ML-r²SCAN predicts that a (101)-oriented orthorhombic Au2TcSi6 surface (#21) has an E_vac − E_F of 4.79 eV.
ML-r²SCAN gives a (130)-oriented orthorhombic Ag2RhSi surface (#63) an E_vac − E_F of 4.58 eV.
ML-r²SCAN predicts that the (110) surface of ScTi3Pd12 (Im-3m) has an E_vac − E_F of 4.30 eV.
ML-r²SCAN predicts that the (001) surface of Sr3Zn3Al (C2/m) has an E_vac − E_F of 2.57 eV.
ML-r²SCAN gives a (110)-oriented cubic HfY2Re surface (#225) an E_vac − E_F of 3.35 eV.
ML-r²SCAN gives a (01-12)-oriented trigonal Co3NiCu2 surface (#156) an E_vac − E_F of 4.80 eV.
ML-r²SCAN gives the (310) surface of Sc2HSi2 (P4/mbm) an E_vac − E_F of 3.94 eV.
ML-r²SCAN gives the (101) surface of Ni2Pd6Zn (Fmmm) an E_vac − E_F of 4.77 eV.
ML-r²SCAN gives a (001)-oriented tetragonal Sc2TiN3 surface (#139) an E_vac − E_F of 2.08 eV.
ML-r2SCAN+rVV10 predicts that a (113)-oriented tetragonal Sc2TiSnC surface (#123) has an E_vac − E_F of 3.42 eV.
ML-r²SCAN predicts that a (103)-oriented orthorhombic Zr2SrN surface (#71) has an E_vac − E_F of 2.90 eV.
ML-r2SCAN+rVV10 predicts that the (0001) surface of Nb5Rh3 (P63/mcm) has an E_vac − E_F of 3.97 eV.
ML-r²SCAN predicts that the (10-14) surface of Sc3HfN3 (R-3c) has an E_vac − E_F of 2.71 eV.
ML-r²SCAN predicts that a (001)-oriented tetragonal PbMn4In8 surface (#139) has an E_vac − E_F of 4.12 eV.
ML-r²SCAN gives a (21-32)-oriented hexagonal Hf3TiAl3 surface (#183) an E_vac − E_F of 3.91 eV.
ML-r²SCAN predicts that a (110)-oriented cubic DyPo surface (#225) has an E_vac − E_F of 3.11 eV.